# Output of a DFT surrogate for possibly hypothetical materials (not first-principles results)

We ran ML-r2SCAN on Cr4Co3 (I4/mmm) and found that its estimated energy gap is 0.00 eV.